A fitted model's guesses for possibly hypothetical materials (not simulated directly).

We ran ML-DFT-r2SCAN on orthorhombic Na3ZrAg3OsN6 (space group Cmcm, No. 63) and found that its AU is 2.76.